A fitted model's guesses for materials that may not exist.

When amorphous Ge$_{0.49}$Se$_{0.24}$S$_{0.19}$Ga$_{0.08}$ is calculated with an ML model of a learned potential, the density is 4.36 g/cm³.
When amorphous lanthanum silicon oxynitride (La$_{0.5}$Si$_{0.5}$O$_{1.572}$N$_{0.118}$) is calculated with an ML model of a learned potential, the density is 4.65 g/cm³.
When amorphous Sb24As7S54Te15 is calculated with an ML model of a learned potential, the density is 4.16 g/cm³.
When amorphous tellurium aluminum scandium oxynitride (Te$_{0.56}$Al$_{0.33}$Sc$_{0.11}$O$_{1.502}$N$_{0.186}$) is calculated with an ML model of a learned potential, the density is 4.20 g/cm³.
When amorphous silicon magnesium oxynitride (Si$_{0.69}$Mg$_{0.31}$O$_{1.519}$N$_{0.114}$) is calculated with an ML model of a learned potential, the density is 2.49 g/cm³.
We ran an ML model of a learned potential on amorphous As24Ga19Ge57 and found that its density is 4.88 g/cm³.
We ran an ML model of a learned potential on amorphous Sr$_{0.63}$Si$_{0.26}$Al$_{0.11}$O$_{1.32}$ and found that its density is 3.90 g/cm³.
We ran an ML model of a learned potential on amorphous silicon titanium oxynitride (Si$_{0.59}$Ti$_{0.41}$O$_{1.825}$N$_{0.117}$) and found that its density is 2.84 g/cm³.